Estimates for ideal, clean interfaces

NaCl-type PaAs(100) on top of t-ZrO2(100) | ML-estimated r2SCAN+rVV10 (remark: this method failed a lab check: work of separation) | interface separation energy: 1.32 J m-2
tetragonal MoO2(100) on top of fcc Cu(110) | ML-estimated r2SCAN+rVV10 | interface separation energy: 1.2 J m-2
I41md TaP(103) on I41/a BaAu2O4(112) | ML-estimated r2SCAN+rVV10 (remark: this method failed a lab check: work of separation) | interface separation energy: 2.93 J m-2
tetragonal Fe2B(001) on top of TiSi2(010) (Cmcm) | ML-estimated r2SCAN+rVV10 | interface separation energy: 4.95 J m-2
cubic NdB6(111) on top of orthorhombic SrCaSi(100) | ML-estimated r2SCAN+rVV10 (remark: this method failed a lab check: work of separation) | interface separation energy: 0.98 J m-2
orthorhombic YF3(010) on top of cubic RbHgF3(110) | ML-estimated r2SCAN+rVV10 | interface separation energy: 0.98 J m-2
α-W(111) on top of cubic La(111) | ML-estimated r2SCAN+rVV10 | interface separation energy: 3.63 J m-2
tetragonal Sn(110) on top of CsCl-type ErMg(111) | ML-estimated r2SCAN+rVV10 | interface separation energy: 2.57 J m-2
La(001) on top of TiO2-terminated SrTiO3(001) | ML-estimated r2SCAN+rVV10 (remark: this method failed a lab check: a work of adhesion's change between two substrates) | work of interfacial separation per unit area: 2.6 J m-2
orthorhombic ZrSi(001) on top of hexagonal ZnO(11-20) | ML-estimated r2SCAN+rVV10 (remark: this method failed a lab check: work of separation) | interface separation energy: 2.07 J m-2
fcc Cu(100) on top of CsCl-type ErMg(100) | ML-estimated r2SCAN+rVV10 | interface separation energy: 2.83 J m-2
cubic Fe(110) on top of tetragonal Ni2B(211) | ML-estimated r2SCAN+rVV10 | interface separation energy: 4.74 J m-2
rhombohedral Te4O9(0001) on top of rhombohedral KLaTe2(0001) | ML-estimated r2SCAN+rVV10 | interface separation energy: 0.52 J m-2
Ta(110) on top of Ta-terminated tungsten carbide-structured TaN(0001) | ML-estimated r2SCAN+rVV10 (remark: this method has passed no lab check, and failed one on pairs that react) | work of interfacial separation per unit area: 5.65 J m-2
tetragonal Ti5Te4(110) on top of tetragonal TaP(001) | ML-estimated r2SCAN+rVV10 | interface separation energy: 2.33 J m-2
Pmmn RuB2(001) on P42/mnm SnO2(101) | ML-estimated r2SCAN+rVV10 (remark: this method failed a lab check: work of separation) | interface separation energy: 2.26 J m-2